# Machine-learning estimates for known or invented materials

crystal, symmetry, system, functional, result
monoclinic Tl2Na2HgZn3As4Se12, "C2, monoclinic", temperature: 300, ML-DFT (r2SCAN), direction-averaged phonon thermal conductivity of the isotopically pure crystal at 300 K from the Boltzmann transport equation with r2SCAN 0.279 W/(m K)
monoclinic SrV8O18, "P2/c, monoclinic", at 300 K, ML-DFT (r2SCAN), k_L (no isotope scattering) 2.59 W/(m K)
monoclinic BaTi3O8, "Cm, monoclinic", at 300 K, ML-r²SCAN+U, k_L (no isotope scattering) 2.43 W/(m K)
monoclinic Ra2MgTeO6, "P2_1/c, monoclinic", -, ML-DFT (r2SCAN), direction-averaged phonon thermal conductivity of the isotopically pure crystal at 300 K from the Boltzmann transport equation with r2SCAN 3.21 W/(m K)